Neural-network predictions for possibly hypothetical materials

We ran ML-DFT-r2SCAN on Au3Co2V3 (No. 71) and found that its elastic constant (C12) is 118 GPa.

We ran ML-DFT-r2SCAN on HfTa2Ge2 (P4/mbm) and found that its elastic constant (C12) is 113 GPa.